a-Si0.93B0.07OxNy (N/(N+O) = 0.26) | ML-r2SCAN+rVV10 (remark: a learned potential made the glass) | formation energy: -2.34 eV/atom